Within ML-HSE06, the point defect Au_i in AuO19Ta7 (No. 188) (remark: further charges may be stable) is found to have a transition level ε(0/-1) measured from the VBM of 2.61 eV.
Within an ML model of the study of adsorption in HSE06+D4 (starting from r²SCAN's structures), Fe2GeNi3 (10-14) (No. 164) is found to have a ΔE_ads(OH) at the HSE06-D4 level of -0.68 eV.
the TiSi2(111) (Fddd)/BiAlO3(11-20) (R3c) interface was studied in ML-r²SCAN+rVV10 with HSE06 band edges (remark: this method failed a lab check), where its barrier height Φ_Bn equals 0.74 eV.
Ca4NNa2 (001) (No. 141) was studied in ML-r²SCAN, where its specific surface energy equals 0.38 J m-2.
F6Tl3Y (No. 160) was studied in ML-r²SCAN (remark: without LO-TO splitting), where its highest optical phonon frequency at Γ equals 435 cm^-1.
the InGaSb (In content 18.75%)/InAlAs (In content 81.25%) heterojunction, pseudomorphic on Al0.125Ga0.875Sb(001) was studied in ML-HSE06 + SOC (remark: this method failed a lab check), where its conduction band offset of In0.8125Al0.1875As with respect to In0.1875Ga0.8125Sb equals -0.56 eV.
Br6MnRhTl (No. 58) was studied in ML-r²SCAN+rVV10, where its hole effective mass equals 2.55 m0.
Within ML-r²SCAN+rVV10 with HSE06 band edges, an Ag(001) coating on GeO2(101) (rutile structure) is found to have a barrier height Φ_Bn of 0.56 eV.
The point defect H_i in O6Sn2Zr (No. 162) was studied in an ML model of the study of a defect (r²SCAN, against HSE06's band edges, with one trapped carrier's self-interaction removed) (remark: further charges may be stable), where its formation energy of the defect with the Fermi level at mid-gap, under growth conditions that favour it equals -0.08 eV.
SrW2O5 (P2/m) was studied in ML-r²SCAN, where its formation energy per atom equals -2.43 eV/atom.
Ca2Ge3O9 (10-1) (No. 4) (from the bulk band edges) was studied in ML-r²SCAN, where its ionization potential equals 6.59 eV.
Within ML-RPBE, the (130) surface of Hf4GaN2 (Cmcm) is found to have a RPBE adsorption energy of N of -2.38 eV.